Neural-network predictions for possibly hypothetical materials (not first-principles results).

Q: What does ML-HSE06 give for an interstitial H atom in AgAuO$_{2}$ (P2$_{1}$/c) (remark: further charges may be stable)?
A: The (+1/0) defect level above the top of the valence band is 1.73 eV.

Q: What does ML-HSE06 give for B vacancy in AgB3O5 (Pna21) (remark: further charges may be stable)?
A: The (+1/0) defect level above the top of the valence band is 0.77 eV.

Task: estimate the ML-r²SCAN+rVV10 with HSE06 band edges result for a Sb-on-S antisite defect in In$_{4}$Sb$_{2}$S$_{9}$ (P$\bar{3}$c1) (remark: further charges may be stable).
Answer: (+1/0) defect level above the top of the valence band 0.50 eV

Q: What does ML-HSE06 give for an interstitial H atom in Ba$_{2}$SeO$_{5}$ (Pmna) (remark: further charges may be stable)?
A: The (+1/0) defect level above the top of the valence band is 2.81 eV.

Task: estimate the ML-r²SCAN+rVV10 with HSE06 band edges result for Cd-site In in CdGaSbSe (R3m) (remark: further charges may be stable).
Answer: (+1/0) defect level above the top of the valence band 0.96 eV

Q: What does ML-DD-RSH-CAM give for Ag-site Sr in fischesserite Ag$_{3}$AuSe$_{2}$ (remark: further charges may be stable)?
A: The (+1/0) defect level above the top of the valence band is 0.92 eV.

Task: estimate the ML-HSE06 result for a S-on-Cd antisite defect in CdAl$_{4}$Sb$_{4}$S (R3m) (remark: further charges may be stable).
Answer: (+1/0) defect level above the top of the valence band 0.14 eV

Task: estimate the ML-r2SCAN result for Ga-site Mg in gallia (Ga$_{2}$O$_{3}$) (R$\bar{3}$c) (remark: further charges may be stable).
Answer: (+1/0) defect level above the top of the valence band 0.53 eV

Task: estimate the ML-DD-RSH-CAM result for a vacancy on the Se sublattice in sodium selenide (Na$_{2}$Se) (Fm$\bar{3}$m) (remark: further charges may be stable).
Answer: (+1/0) defect level above the top of the valence band 3.16 eV

Task: estimate the ML-r²SCAN+rVV10 with HSE06 band edges result for Se-site I in PbB$_{2}$Se$_{4}$ (Cccm) (remark: further charges may be stable).
Answer: (+1/0) defect level above the top of the valence band 1.86 eV

Q: What does ML-r²SCAN+rVV10 with HSE06 band edges give for interstitial H in Rb2AgNbS4 (Fddd) (remark: further charges may be stable)?
A: The (+1/0) defect level above the top of the valence band is 1.76 eV.

Q: What does ML-r²SCAN with HSE06 band edges give for the As self-interstitial in Cs$_{2}$LiAlAs$_{2}$ (Cmce) (remark: further charges may be stable)?
A: The (+1/0) defect level above the top of the valence band is 0.52 eV.

Task: estimate the ML-HSE06 result for Cl on O's site in HfTiO4 (P-1) (remark: further charges may be stable).
Answer: (+1/0) defect level above the top of the valence band 3.91 eV

Q: What does ML-r²SCAN with HSE06 band edges give for O-site Se in germanium oxide (GeO$_{2}$) (P4$_{2}$/mnm) (remark: further charges may be stable)?
A: The (+1/0) defect level above the top of the valence band is 1.50 eV.

Task: estimate the ML-HSE06 result for Mg on Er's site in Cs2NaErCl6 (Fm-3m) (remark: further charges may be stable; 4f levels left out).
Answer: (+1/0) defect level above the top of the valence band 0.90 eV

Task: estimate the ML-HSE06 result for In-site Zr in CuIn$_{3}$P$_{2}$Te$_{2}$ (P$\bar{4}$m2) (remark: further charges may be stable).
Answer: (+1/0) defect level above the top of the valence band 0.77 eV